All values below are estimates from a machine-learned model of what the named method would give, not calculations or measurements. Some random noise has been added.

As for a complex of the C-on-Zn substitution and the Au interstitial at nearest-neighbour separation in zinc-blende ZnSe, the pair stabilization energy (energy saved by combining two neutral defects into a neutral complex) with ML-predicted HSE06 comes out at 2.8 eV.
In ML-predicted HSE06, the binding energy (neutral pair relative to its separate neutral parts, positive if bound) associated with the 1NN complex of an empty O lattice site with C on the O sublattice in HfO2 (Pca21) is about 2.99 eV.
Method: ML-predicted HSE06; property: pairwise binding energy; structure: Mn substituting for Ga immediately neighbouring the vanadium-on-Ga substitution in β-Ga2O3 (remark: all defects neutral); value: about 0.21 eV.
For a single Bi atom replacing O paired with an interstitial Sc atom at nearest-neighbour distance in Al2O3 (C2/m) (remark: all defects neutral), the binding energy expected from ML-predicted HSE06 is about 3.52 eV.
Result for a single Zn interstitial adjacent to substitutional Ca on the Be site in BeO (P63mc), ML-predicted HSE06 level, pair dissociation energy (energy needed to split the neutral pair into isolated neutral defects): 0.72 eV.
Based on ML-predicted HSE06, the pair binding energy (energy of the isolated neutral defects minus that of the neutral pair) for a complex of the Pd_i defect and S on the F sublattice at nearest-neighbour separation in fluorite CaF2 is estimated at 6.0 eV.
The ML-predicted HSE06 data give the neutral binding energy (referenced to the two isolated neutral defects, positive if pairing is favoured) for a single Co interstitial with a single F interstitial as its nearest neighbour in 4H-SiC as 2.6 eV.
If ML-predicted HSE06 is used for monolayer WS2 with O substituting for S sitting right next to one Te atom in place of a host S atom (remark: all defects neutral), the resulting defect-defect binding energy is about 0.9 eV.
For the nearest-neighbour pair of an adsorbed Ni atom and vanadium at a site normally held by Te in monolayer MoTe2, we find the ML-predicted HSE06 pair dissociation energy (energy needed to split the neutral pair into isolated neutral defects) to be 1.6 eV.
For reference, the ML-predicted HSE06 association energy (energy released on pairing, with all species neutral) for an adsorbed Ta atom with the Si_Se substitutional defect as its nearest neighbour in monolayer MoSe2 is 0.8 eV.
Within the ML-predicted HSE06 approximation, the neutral-pair binding energy (positive when the pair is more stable than its separate neutral parts) for an extra N atom between lattice sites with the Cl_O substitutional defect as its nearest neighbour in cuprite Cu2O takes the value about 2.6 eV.
For GeO2 (P42/mnm) containing one W atom in an interstitial position and an interstitial Pt atom as nearest neighbours, the complex binding energy (sum of the two neutral formation energies minus that of the neutral pair) at the ML-predicted HSE06 level of theory is 1.86 eV.
The value we adopt for the ML-predicted HSE06 pair binding strength (energy by which the neutral pair lies below its separate neutral constituents) of an extra Sc atom between lattice sites and Bi at a site normally held by O on neighbouring sites in La2O3 is about 3.3 eV.
Modelling Ni at a site normally held by W immediately neighbouring interstitial Mo in WSe2 (P63/mmc) with ML-predicted HSE06, one finds that the binding energy (cost of moving the two defects far apart, all species neutral) is 3.6 eV.
ML-predicted HSE06 neutral-pair binding energy (positive when the pair is more stable than its separate neutral parts) for the Zn monovacancy next to the Se-on-Te substitution in ZnTe: 0.6 eV.
In the ML-predicted HSE06 description of a single Ru interstitial paired with Bi on the Cu sublattice at nearest-neighbour distance in cuprite Cu2O, the binding energy (separated minus paired, all defects neutral) is 1.33 eV.
If you need the neutral binding energy (referenced to the two isolated neutral defects, positive if pairing is favoured) for Na at a site normally held by In directly beside one Ni atom in an interstitial position in bixbyite In2O3, ML-predicted HSE06 gives 4.6 eV.
